Machine-learning estimates for real and hypothetical materials (not simulated directly).

ML-r2SCAN gives CaMg3Ga2O6F2 in P4/nmm a predicted band-gap energy of 3.3 eV.

ML-HSE06 gives SeS in C2 an ε$_{inf}$ of 6.1.